Surrogate-model predictions

Compound; Method; Remark; Interface separation energy [J/m^2]
P63/mmc Ti3Al(0001) on I41/amd Mo2N(001); surrogate r2SCAN+rVV10; -; 4.1
zinc-blende BeTe (110)/cubic PtP2 (110) interface; surrogate r2SCAN+rVV10; -; 1.55
P63/mmc Ru(10-11) on Fd-3m LuRh2(100); surrogate r2SCAN+rVV10; -; 4.33
hexagonal Zr (10-10)/monoclinic NbSe3 (001) interface; surrogate r2SCAN+rVV10; -; 2.99
cubic KCl (100)/tetragonal InGaSb2 (100) [zincblende (110)] interface; surrogate r2SCAN+rVV10; -; 0.25
rhombohedral Bi (0001)/cubic BP (110) interface; surrogate r2SCAN+rVV10; this method failed a lab check: work of separation; 0.49
Pm-3m RuAl(110) on C2/m Zn2V2O7(110); surrogate r2SCAN+rVV10; this method failed a lab check: work of separation; 1.64
zinc-blende AlSb (110)/cubic InAs (100) interface; surrogate r2SCAN+rVV10; -; 0.89
I4/mmm HfH2(112) on P4/mmm CuAu(101); surrogate r2SCAN+rVV10; -; 2.51
orthorhombic Ba3P4 (010)/tetragonal CsAgO (110) interface; surrogate r2SCAN+rVV10; -; 0.79
monoclinic Ni3Sn4 (001)/rhombohedral PdCoO2 (01-12) interface; surrogate r2SCAN+rVV10; -; 1.83
Pm-3n W(110) on P-6m2 WN(0001); surrogate r2SCAN+rVV10; -; 6.62